## BaZnAsF [No. 129]
ML-PBEsol+U results
remark: without LO-TO splitting
highest-frequency Γ mode without LO–TO splitting: 261 cm^-1

## La2ONBr [No. 12]
ML-r2SCAN meta-GGA results
remark: without LO-TO splitting
highest-frequency Γ mode without LO–TO splitting: 567 cm^-1